In place of calculations or measurements, all entries below give a machine-learned model's estimate of what the named method would yield. Some random noise has been added.

Evaluating the pairing energy (energy released on pairing) for neutral defects for a nearest-neighbor Ag_{Mg}–Cl_{O} pair in magnesium monoxide with estimated HSE gives about 5.6 eV.
In the case of Cr at an interstitial site at the interface of SiGe (110) with an overlayer of Ca5Ge3 (remark: an idealized interface), the dopant segregation energy (best interface site relative to the semiconductor interior, negative if the interface is preferred) from estimated r²SCAN is -0.9 eV.
For Sb on C's site next to Zr on C's site in C (Fd-3m), the estimated HSE E_bind (neutral defects, positive = bound) is 0.5 eV.
In the case of the Tl (hcp)/Ge (100) heterointerface hosting a single Si atom replacing Ge (remark: an idealized interface), the energy of segregation (dopant at the optimal interface site minus dopant in the semiconductor) from estimated r²SCAN is 0.23 eV.
Estimated r2SCAN+rVV10 relaxed separation energy per unit area for Zr-terminated ZrB2 (0001) covered first with an amount of O equivalent to 0.44 ML and then with Ag (111) (remark: this method has passed no lab check, and failed one on pairs that react): 1.4 J/m2.
Applied to a vacancy whose nearest neighbours include one Ga in diamond-cubic Ge with the Ti interstitial attached, estimated HSE gives the neutral-interstitial binding energy as 2.91 eV.
The estimated r²SCAN energy of segregation (dopant at the optimal interface site minus dopant in the semiconductor) for the NiP/Si (110) interface with an interstitial Co atom (remark: an idealized interface) is -2.0 eV.
